1. trigonal NiNdIO6 (space group P312): ML-r2SCAN electron mass (in the ab plane) 0.73 m_e
2. tetragonal VSnScO6 (space group P42nm): ML-r2SCAN electron mass (in the ab plane) 2.41 m_e
3. tetragonal Y2TbO4Cl (space group P4/mmm): ML-r2SCAN electron mass (in the ab plane) 0.54 m_e
4. La2ZnCoO6 (space group R-3): ML-r²SCAN+U electron mass (in the ab plane) 1.94 m_e
5. trigonal ZrLaSbO6 (space group P-31c): ML-r2SCAN electron mass (in the ab plane) 0.79 m_e
6. tetragonal CrHfSbO6 (space group P42nm): ML-r²SCAN+U electron mass (in the ab plane) 1.34 m_e
7. tetragonal Cu2TlNaO4 (space group I4/mmm): ML-r2SCAN electron mass (in the ab plane) 0.46 m_e
8. rhombohedral RuRaF6 (space group R-3m): ML-r2SCAN electron mass (in the ab plane) 29 m_e
9. rhombohedral CsInSe2O8 (space group R-3): ML-r2SCAN electron mass (in the ab plane) 0.54 m_e
10. rhombohedral UTlNa2Br6 (space group R3): ML-r²SCAN+U electron mass (in the ab plane) 3.7 m_e
11. trigonal CrAlAcO6 (space group P312): ML-r2SCAN electron mass (in the ab plane) 2.70 m_e
12. Rb2PtI2Cl4 (space group I4/mmm): ML-r²SCAN+rVV10 electron mass (in the ab plane) 0.76 m_e
13. rhombohedral UTlNa2Cl6 (space group R3): ML-r²SCAN+U electron mass (in the ab plane) 3.4 m_e
14. tetragonal BaAg2P4S12 (space group I-4): ML-r2SCAN electron mass (in the ab plane) 3.1 m_e
15. rhombohedral CrNa3O3F3 (space group R3): ML-r2SCAN electron mass (in the ab plane) 5.6 m_e
16. tetragonal PdSc2RaO5 (space group P4/mbm): ML-r2SCAN electron mass (in the ab plane) 5.1 m_e
17. rhombohedral SnNi2BiO6 (space group R3): ML-r²SCAN+U electron mass (in the ab plane) 0.89 m_e
18. rhombohedral ZrNiO3 (space group R-3): ML-r²SCAN+U electron mass (in the ab plane) 6.9 m_e
19. Na3WO3F3 (space group R3): ML-r2SCAN electron mass (in the ab plane) 2.56 m_e
20. CsInGe2Br6 (space group R3): ML-r²SCAN+rVV10 electron mass (in the ab plane) 0.68 m_e
21. rhombohedral Sr3Al2Se6O18 (space group R-3c): ML-r2SCAN electron mass (in the ab plane) 2.28 m_e
22. Li7AlO8 (space group I41/amd): ML-r2SCAN electron mass (in the ab plane) 1.67 m_e
23. tetragonal BeSrS2 (space group P4/nmm): ML-r²SCAN+rVV10 electron mass (in the ab plane) 0.34 m_e
24. tetragonal ScInSO6 (space group P42nm): ML-r2SCAN electron mass (in the ab plane) 0.66 m_e
25. tetragonal lanthanum vanadate (LaVO4) (space group I41/a): ML-r2SCAN electron mass (in the ab plane) 2.63 m_e
26. Sr2Ca2SbAsO (space group I4mm): ML-r²SCAN+rVV10 electron mass (in the ab plane) 0.177 m_e
27. BRhTeO6 (space group P-31c): ML-r2SCAN electron mass (in the ab plane) 1.21 m_e
28. rhombohedral GdHClF (space group R-3m): ML-r²SCAN+rVV10 electron mass (in the ab plane) 26.4 m_e
29. rhombohedral strontium yttrium tantalate (Sr2YTaO6) (space group R-3): ML-r2SCAN electron mass (in the ab plane) 0.89 m_e
30. tetragonal In5CuSe8 (space group P-42m): ML-r²SCAN+rVV10 electron mass (in the ab plane) 0.122 m_e
31. trigonal KCsTeSe (space group P3m1): ML-r²SCAN+rVV10 electron mass (in the ab plane) 1.46 m_e
32. CsBr2F (space group P4/mmm): ML-r²SCAN+rVV10 electron mass (in the ab plane) 2.46 m_e